Estimated by a model fitted to DFT

estimated r2SCAN+rVV10 run on film of P6₃/mmc V₂AlC(0001) on Pca2₁ HfO₂(210) (remark: this method failed a lab check: work of separation) finished: work per unit area to separate the interface into two free surfaces = 2 J/m²
estimated r2SCAN+rVV10 run on film of Fm3̄m Th(111) on Pnma Nb₂C(201) finished: work per unit area to separate the interface into two free surfaces = 3.51 J/m²
estimated r2SCAN+rVV10 run on V(110)/NbC(001) (remark: this method has passed no lab check, and failed one on pairs that react) finished: reversible work per unit area to separate the interface into two free surfaces = 4.36 J/m²
estimated r2SCAN+rVV10 run on film of I4/mcm Zr₂Si(101) on P2₁/c NdPO₄(010) (remark: this method failed a lab check: work of separation) finished: work per unit area to separate the interface into two free surfaces = 1.38 J/m²
estimated r2SCAN+rVV10 run on film of P6̄2m Pd₂Ge(112̄1) on Pm3̄m CuAu₃(111) finished: work per unit area to separate the interface into two free surfaces = 2.41 J/m²
estimated r2SCAN+rVV10 run on Al(111)/YAlO₃(001) (remark: this method failed a lab check: a work of adhesion's change between two substrates) finished: reversible work per unit area to separate the interface into two free surfaces = 1.27 J/m²
estimated r2SCAN+rVV10 run on Fm-3m Al(100) on Fm-3m PtIn2(111) finished: work per unit area to separate the interface into two free surfaces = 1.45 J/m²
estimated r2SCAN+rVV10 run on film of I4/mmm VNi₃(112) on Fd3̄m LaPt₂(111) finished: work per unit area to separate the interface into two free surfaces = 3.46 J/m²
estimated r2SCAN+rVV10 run on R-3m LiPb(10-11) on P-6m2 WC(11-20) finished: work per unit area to separate the interface into two free surfaces = 2.34 J/m²
estimated r2SCAN+rVV10 run on F-43m BeS(110) on Pm-3m KMgH3(110) finished: work per unit area to separate the interface into two free surfaces = 1.07 J/m²
estimated r2SCAN+rVV10 run on film of P4/nmm ZrS(001) on P4₃2₁2 ZnP₂(001) (remark: this method failed a lab check: work of separation) finished: work per unit area to separate the interface into two free surfaces = 0.69 J/m²
estimated r2SCAN+rVV10 run on film of I4̄2d ZnSnAs₂(100) on Fm3̄m CsF(100) finished: work per unit area to separate the interface into two free surfaces = 0.5 J/m²
estimated r2SCAN+rVV10 run on film of Pm3̄m PaIr₃(110) on I4/mcm Ni₂B(211) finished: work per unit area to separate the interface into two free surfaces = 4.5 J/m²
estimated r2SCAN+rVV10 run on film of Pbam Y₄C₅(010) on P6₃/mmc TaS₂(0001) finished: work per unit area to separate the interface into two free surfaces = 2.04 J/m²
estimated r2SCAN+rVV10 run on film of P6₃/mmc Zn(101̄0) on Pnma BaBr₂(101) (remark: this method failed a lab check: work of separation) finished: work per unit area to separate the interface into two free surfaces = 0.28 J/m²
estimated r2SCAN+rVV10 run on film of Fm3̄m NbN(100) on P3̄m1 Ag₂BaS₂(0001) (remark: this method failed a lab check: work of separation) finished: work per unit area to separate the interface into two free surfaces = 0.98 J/m²
estimated r2SCAN+rVV10 run on film of Pm3̄m TlCl(100) on Fm3̄m CaO(100) finished: work per unit area to separate the interface into two free surfaces = 0.28 J/m²
estimated r2SCAN+rVV10 run on film of P2/c GdTaO₄(001) on Fm3̄m K₂Se(110) finished: work per unit area to separate the interface into two free surfaces = 0.73 J/m²
estimated r2SCAN+rVV10 run on film of C2 Ni₅Ge₃(100) on P4̄m2 CdZnTe₂(100) [zincblende (110)] (remark: this method failed a lab check: work of separation) finished: work per unit area to separate the interface into two free surfaces = 1.31 J/m²
estimated r2SCAN+rVV10 run on Cmcm HfTe5(021) on P63/mmc Ti(0001) finished: work per unit area to separate the interface into two free surfaces = 2.83 J/m²
estimated r2SCAN+rVV10 run on film of P6₃/mmc RhTe(101̄1) on R3̄ CrI₃(0001) (remark: this method failed a lab check: work of separation) finished: work per unit area to separate the interface into two free surfaces = 0.37 J/m²
estimated r2SCAN+rVV10 run on film of P6₃/mmc AuSn(0001) on Pm3̄m PrHg(110) finished: work per unit area to separate the interface into two free surfaces = 2.2 J/m²
estimated r2SCAN+rVV10 run on film of P4₂/mnm RuO₂(110) on Fm3̄m NiSi₂(110) finished: work per unit area to separate the interface into two free surfaces = 2.52 J/m²
estimated r2SCAN+rVV10 run on film of R3̄m Ti₈C₅(0001) on Fm3̄m TbTe(100) finished: work per unit area to separate the interface into two free surfaces = 2.11 J/m²
estimated r2SCAN+rVV10 run on Bi(0001)/WSi-terminated W₅Si₃(110) (remark: this method has passed no lab check, and failed one on pairs that react) finished: reversible work per unit area to separate the interface into two free surfaces = 2.1 J/m²
estimated r2SCAN+rVV10 run on film of Fm3̄m Co₂FeAl(100) on P6₃/mmc Mg(101̄1) finished: work per unit area to separate the interface into two free surfaces = 3.19 J/m²
estimated r2SCAN+rVV10 run on F-43m AlAs(110) on Pnma CaTiO3(001) finished: work per unit area to separate the interface into two free surfaces = 1.66 J/m²
estimated r2SCAN+rVV10 run on film of P6₃/mcm Zr₅Al₃C(0001) on F4̄3m BeTe(111)B (remark: this method failed a lab check: work of separation) finished: work per unit area to separate the interface into two free surfaces = 2.33 J/m²
estimated r2SCAN+rVV10 run on film of I4/mmm La₂BiO₂(101) on I4/mmm Pt₂Si(101) finished: work per unit area to separate the interface into two free surfaces = 1.78 J/m²
estimated r2SCAN+rVV10 run on Sr(001)/B-terminated ScB₂(0001) (remark: this method has passed no lab check, and failed one on pairs that react) finished: reversible work per unit area to separate the interface into two free surfaces = 2.91 J/m²
estimated r2SCAN+rVV10 run on film of Pnma Co₂Si(001) on I4/mmm Sr₂ZnN₂(001) (remark: this method failed a lab check: work of separation) finished: work per unit area to separate the interface into two free surfaces = 2.1 J/m²
estimated r2SCAN+rVV10 run on film of P3̄m1 Sc₂C(0001) on I4̄2d CdGeAs₂(101) (remark: this method failed a lab check: work of separation) finished: work per unit area to separate the interface into two free surfaces = 2.12 J/m²